According to ML-r2SCAN + spin-orbit coupling, Al₅Bi₃Se₁₂ [Ia-3d] has a SOC-induced spin-splitting parameter α (conduction band) of 0.0000 eV Å.
According to ML-r2SCAN meta-GGA, GaVO4 [C2/c] has an average volume per atom of 12.3 Å^3/atom.
At the ML-r2SCAN+rVV10 and r2SCAN level, InMoO6 [C2/m] shows a binding energy of the hole polaron of 280 meV.
At the ML-r2SCAN+rVV10 with HSE06 band edges level, PbTiO₃(100) [P4mm] grown on LuNbO₄(010) [C2/c] shows a conduction band lineup (PbTiO₃ measured from LuNbO₄) of -0.23 eV.